# Estimates from a network trained on simulations for materials that may not exist

1. Ni₃Ge₂Sb₂ (P2₁/c, monoclinic): ML-HSE estimated E_g 0.0 eV
2. B₈H₁₆O₄ (I4, tetragonal): ML-HSE estimated E_g 7.9 eV
3. Os₂Y₅O₁₂ (C2/m, monoclinic): ML-HSE estimated E_g 1.5 eV
4. C₁₇H₁₁NdO₁₁ (P1̄, triclinic): ML-HSE (remark: 4f levels left out) estimated E_g 3.9 eV